formula; space group; case; method; remark; result
Pd(001) on SnO2(110) (rutile structure); -; -; ML-r2SCAN+rVV10 with HSE06 band edges; -; electron injection barrier 0.16 eV
β-Ga₂O₃(001) with a VPd₃ overlayer; -; -; ML-r2SCAN with HSE06 band edges; this method failed a lab check; electron injection barrier 0.47 eV
TiH₂(101)/Cu(100) interface, fit 3; -; -; ML-r2SCAN+rVV10; this method failed a lab check; W_sep 2.47 J m⁻²
Ge2Te3; R-3; -; ML-DFT-r2SCAN; -; predicted Eg 1.13 eV
CdMgTe (Cd fraction 0.875)/Hg₀.₅Cd₀.₅Se₀.₁₈₇₅Te₀.₈₁₂₅ heterojunction, strained to CdTe (001); -; -; ML-HSE06 + spin-orbit coupling; this method failed a lab check; conduction band offset of Hg₀.₅Cd₀.₅Se₀.₁₈₇₅Te₀.₈₁₂₅ with respect to Cd₀.₈₇₅Mg₀.₁₂₅Te -0.86 eV
hexagonal carborundum (SiC); P6₃mc; substitutional B on the C site; ML-DD-RSH-CAM; further charges may be stable; (+/0) defect level above the top of the valence band 0.30 eV
trigonal ScNi₈In₃; P3m1; -; ML-DFT-r2SCAN; -; plasma frequency 3.00 eV
monoclinic CuHgF₅; C2/m; -; ML-DFT-r2SCAN; -; E_f -1.59 eV atom⁻¹